| Compound | Functional | Remark | Estimated Tauc optical gap [eV] |
|---|---|---|---|
| P–Zr–Si–Hf–O glass (11 at.% P, 8.2 at.% Zr, 6.6 at.% Si, 5.7 at.% Hf and 68.5 at.% O) | ML-r2SCAN with HSE06's shift | a learned potential made the glass; this method failed a lab check | 5.79 |
| amorphous Hf65La24Ta11 oxide | ML-r2SCAN with HSE06's shift | a learned potential made the glass; this method failed a lab check | 5.23 |
| amorphous Si13S87 | ML-r2SCAN with HSE06's shift | a learned potential made the glass; this method failed a lab check | 2.57 |
| Hf–W–O glass (27.8 at.% Hf, 4.2 at.% W and 68.1 at.% O) | ML-r2SCAN with HSE06's shift | a learned potential made the glass; this method failed a lab check | 4.24 |
| amorphous Nb62Hf38 oxide | ML-r2SCAN with HSE06's shift | a learned potential made the glass; this method failed a lab check | 4.27 |
| GaTe glass (atomic ratio Ga:Te = 14:86) | ML-r2SCAN with HSE06's shift | a learned potential made the glass; this method failed a lab check | 0.60 |
| amorphous Si78B13Sr9 oxynitride with 59% N | ML-r2SCAN with HSE06's shift | a learned potential made the glass; this method failed a lab check | 4.85 |
| amorphous Ta93Ni7 oxynitride with 25% N | ML-r2SCAN with HSE06's shift | a learned potential made the glass; this method failed a lab check | 3.56 |
| amorphous Ni49Y34Si17 oxynitride with 31% N | ML-r2SCAN with HSE06's shift | a learned potential made the glass; this method failed a lab check | 3.46 |
| AsTeS glass (atomic ratio As:Te:S = 20:7:73) | ML-r2SCAN with HSE06's shift | a learned potential made the glass; this method failed a lab check | 1.76 |
| Si–Al–B–O–N glass (24.2 at.% Si, 14.3 at.% Al, 2.5 at.% B, 30.1 at.% O and 28.9 at.% N) | ML-r2SCAN with HSE06's shift | a learned potential made the glass; this method failed a lab check | 5.12 |
| La–W–Al–O glass (15.5 at.% La, 13.9 at.% W, 2.2 at.% Al and 68.4 at.% O) | ML-r2SCAN with HSE06's shift | a learned potential made the glass; this method failed a lab check | 4.52 |
| amorphous Mo84Si16 oxynitride with 38% N | ML-r2SCAN with HSE06's shift | a learned potential made the glass; this method failed a lab check | 3.08 |
| Hf–Ti–Sc–O glass (17.3 at.% Hf, 9.7 at.% Ti, 7.6 at.% Sc and 65.4 at.% O) | ML-r2SCAN with HSE06's shift | a learned potential made the glass; this method failed a lab check | 4.35 |
| amorphous Mo95Ta5 oxynitride with 53% N | ML-r2SCAN with HSE06's shift | a learned potential made the glass; this method failed a lab check | 2.80 |
| Al–Si–Hf–O glass (19.4 at.% Al, 10.6 at.% Si, 6.6 at.% Hf and 63.4 at.% O) | ML-r2SCAN with HSE06's shift | a learned potential made the glass; this method failed a lab check | 6.09 |